Estimates, from a fitted model

For each compound: ML-estimated highest phonon frequency [cm⁻¹]; ML-estimated Debye temperature [kelvin]; ML-estimated thermal conductivity k [W/(m K)]
Sr₂ZnO₃ | 585, 405, 2.46
MnRuS₄ | 460, 421, 6.4
AsGaO₃ | 817, 339, 4.75
KI₀.₈Br₀.₂ | 117, 136, 1.82
Fe1.984P0.0081Ta0.0014O3 (R-3c) | 641, 583, 10.2
rhombohedral AgBiS₆Sn₂ (R3̄) | 334, 214, 0.75
LiBr₀.₈₄F₀.₁₆ | 234, 284, 1.30
YbGdCuS₃ | 307, 270, 1.25
InGa(BO₃)₂ | 1281, 609, 9.7
Sr₃PO₄F₃ | 1047, 389, 1.39
FeNiO3 | 623, 557, 10.3
Ca₃MnRuO₇ | 726, 493, 2.12
Nd₂As₃H₅O₁₀ | 1921, 322, 1.33
dysprosium oxyfluoride | 509, 403, 5.1
SiN | 997, 672, 101
Rb₄NaTiAlF₁₂ | 657, 308, 1.24